compound  symmetry  method  estimated bandgap energy [eV]
triclinic CsRbMgHg₂Br₈  P-1  ML-HSE06  3.34
orthorhombic K₂BaO(O₂)  Cmc2₁  ML-GW (G0W0@HSE06)  5.36
AlHfVO6  Pna21  ML-HSE06  3.40
monoclinic CdIr₃TeSb₇  P2₁  ML-HSE06  0.57
Mg2AlAsN4  P1  ML-HSE06  4.13
Pb16BeTi15O48  R3  ML-HSE06  2.45
Rb2Bi2USe6  C2/m  ML-HSE06  2.42
CuNiSbS4  Pm  ML-evGW0  0.40
ZnIn2SiN4  P-42m  an ML model of an optimally tuned hybrid with spin-orbit coupling  2.03
triclinic C₁₂H₁₀Br₄  P-1  ML-HSE06  4.09
monoclinic Au₂U₂PuTe₆  C2/m  ML-HSE06  0.00
ZrSi2O6  P-31m  ML-HSE06  5.72
monoclinic Na₂BiUO₆  P2₁/c  ML-HSE06  1.54
Sc16C7TeSe8  P-1  ML-HSE06  0.00
cubic K₃LuSnS₄  P-43n  ML-HSE06  3.10
orthorhombic ordered YTe₀.₅S₂.₅  Pbam  ML-HSE06 with spin-orbit coupling  0.68
monoclinic Ag₂Mg₃O₄  C2/c  ML-HSE06  2.38
orthorhombic Ca₆Ta₂Zn₁₀P₁₅Au₃  Cmc2₁  an ML model of an optimally tuned hybrid with spin-orbit coupling  0.84
HfPaF6  R-3  ML-HSE06  2.26
Cu3Sc2AlO6  C2/m  ML-HSE06  3.58
BaCrCoP2  I-4m2  ML-HSE06  0.00
cubic Mo₃Bi  Pm-3n  ML-HSE06 with spin-orbit coupling  0.00
triclinic CsAg₁₅Al₁₆Se₂₄S₈  P1  ML-HSE06  2.49
triclinic ReGe₁₈N₃₀H₁₁  P1  ML-GW (G0W0@r²SCAN)  2.40
trigonal Sc₄InGa₃Sb₈  P3  ML-DD-RSH-CAM with spin-orbit coupling  0.40
monoclinic Ba₂Ca(PO₄)₂  C2/m  ML-HSE06  6.73
LiCdAlS3  Cm  ML-HSE06  3.52
tetragonal P₂O₅  P4₁2₁2  ML-HSE06  6.73
monoclinic CrScO₂(O₂)  Cm  ML-HSE06  1.97
Zn3HgTe4  I-42m  ML-G0W0 with spin-orbit coupling  1.52
orthorhombic Na₂NiF₄  Imma  ML-HSE06  5.95
SiAg3P2SeS3  P21/c  ML-HSE06  2.20